Learned estimates of DFT results for materials that may not exist (not calculations):

Calculations on the (10$\bar{1}$2) facet of CaHf$_3$C$_2$N$_2$ in P6$_3$/mmc, No. 194 with ML-r2SCAN yield a vacuum work function of 3.12 eV.
With ML-r2SCAN, we obtain for LaRh2GeBi in P4/nmm a modulus of rigidity of 35.4 GPa.
With ML-HSE06, we obtain for SrLi2ZrCl8 in P-1 an estimated bandgap of 4.50 eV.
With ML-r2SCAN with HSE06 band edges, we obtain for the point defect N$_{\mathrm{Te}}$ in MgAl$_2$Te$_4$ in Cmcm, No. 63 (remark: further charges may be stable) a charge-state transition level (0/-1) referenced to the VBM of 0.20 eV.
With ML-r2SCAN, we obtain for the (010) facet of Y$_2$LaSbO$_7$ in Imma, No. 74 a surface formation energy of 1.38 J m-2.
Calculations on the (10$\bar{1}$0) facet of stillwellite-type strontium boroarsenate (from the bulk band edges) with ML-r2SCAN yield an E$_{vac}$ − E$_{VBM}$ of 7.73 eV.
With ML-r2SCAN with HSE06 band edges, we obtain for the GaN(10$\bar{1}$0)/Ca$_5$Ag$_3$ interface (remark: this method failed a lab check) a Schottky barrier to the conduction band of 1.10 eV.
With ML-r2SCAN+rVV10, we obtain for Li$_2$MgAl$_4$Te$_4$Se$_4$ in P6$_3$/mmc, No. 194 a m$_h$* of 1.18 m0.